- Zn₂Cu₂Cd₂S₅ (space group C2/m, No. 12): ML-HSE ion-clamped dielectric constant 5.97